Machine-learning estimates, not calculations

ML-r2SCAN+rVV10 gives a P6/mmm SrPd5(0001)/I4/mcm Pt3Ge(101) stack a separation work of 3.52 J/m2.
ML-r2SCAN+rVV10 predicts that a CuAu(101) coating on anatase-structured TiO2(001) (remark: this method failed a lab check: a work of adhesion's change between two substrates) has an ideal work of separation (W_sep) of 0.87 J/m2.
ML-r2SCAN+rVV10 predicts that an I4/mcm Ta2B(211)/I4/mmm VNi3(001) stack has a separation work of 5.39 J/m2.
ML-r2SCAN+rVV10 predicts that a Fm-3m Be2C(111)/P6_3mc GaN(10-10) stack has a separation work of 2.64 J/m2.
ML-r2SCAN+rVV10 gives a Fm-3m PbSe(100)/F-43m CdSe(100) stack a separation work of 0.62 J/m2.
ML-r2SCAN+rVV10 predicts that a Sc(0001) coating on ZrN(110) (remark: this method has passed no lab check, and failed one on pairs that react) has an ideal work of separation (W_sep) of 3.71 J/m2.
ML-r2SCAN+rVV10 predicts that a Cmcm BaPd(010)/Fd-3m YIr2(111) stack has a separation work of 2.1 J/m2.
ML-r2SCAN+rVV10 gives a Pm-3m ScAl3(111)/P6_3/mmc Pt2B(10-10) stack a separation work of 3.6 J/m2.
ML-r2SCAN+rVV10 gives a 4H SiC(11-20)/Cmcm MgTi2O5(110) stack a separation work of 2.29 J/m2.
ML-r2SCAN+rVV10 gives a Ce(111) coating on Sn-terminated Ti2SnC(0001) (remark: this method has passed no lab check, and failed one on pairs that react) an ideal work of separation (W_sep) of 2.82 J/m2.
ML-r2SCAN+rVV10 gives a Fm-3m Pt(110)/F-43m CdS(110) stack (remark: this method failed a lab check: work of separation) a separation work of 1.87 J/m2.
ML-r2SCAN+rVV10 predicts that a Cmcm Pd3S(110)/Cmcm NbB(001) stack has a separation work of 4.17 J/m2.
ML-r2SCAN+rVV10 predicts that a Pmmn Cu3Al(100)/P6/mmm FeSn(0001) stack has a separation work of 3.39 J/m2.
ML-r2SCAN+rVV10 predicts that a P6_222 TaGe2(10-10)/Fd-3m ScNi2(110) stack has a separation work of 4.13 J/m2.
ML-r2SCAN+rVV10 gives a P6_3/mmc Ti2AlC(0001)/I-42d CuAlS2(101) stack (remark: this method failed a lab check: work of separation) a separation work of 2.69 J/m2.
ML-r2SCAN+rVV10 predicts that an Au(111) coating on Ta2O5(100) (remark: this method failed a lab check: a work of adhesion's change between two substrates) has an ideal work of separation (W_sep) of 0.59 J/m2.
ML-r2SCAN+rVV10 gives W(110) on W-ended W2B(001) (CuAl2 structure) (remark: this method has passed no lab check, and failed one on pairs that react) an ideal work of separation (W_sep) of 6.61 J/m2.
ML-r2SCAN+rVV10 predicts that Fm-3m VH2(111) on Pmmn Cu3Al(100) has a separation work of 2.27 J/m2.
ML-r2SCAN+rVV10 predicts that a P6_3/mcm Hf5Ge3(10-10)/Pnma SrNbO3(100) stack has a separation work of 2.82 J/m2.
ML-r2SCAN+rVV10 predicts that a Fm-3m ScAs(100)/Pbam Y4C5(010) stack has a separation work of 1.51 J/m2.
ML-r2SCAN+rVV10 predicts that a Cmcm VB(010)/Fm-3m Pt(100) stack has a separation work of 5.71 J/m2.
ML-r2SCAN+rVV10 gives a Pm-3m MgPd(111)/F-43m GaAs(110) stack (remark: this method failed a lab check: work of separation) a separation work of 1.62 J/m2.
ML-r2SCAN+rVV10 gives Pm-3m ThRh3(111) on I-42d SiO2(101) (remark: this method failed a lab check: work of separation) a separation work of 2.45 J/m2.
ML-r2SCAN+rVV10 gives a P6/mmm TaB2(0001)/Fm-3m SnTe(111) stack (remark: this method failed a lab check: work of separation) a separation work of 2.49 J/m2.